Estimates from a network trained on simulations for real and hypothetical materials (not calculations)

* Fm-3m Ar(111) on P63/mmc MoTe2(0001): ML-r2SCAN+rVV10 (remark: this method failed a lab check) interfacial work of separation 0.14 J/m²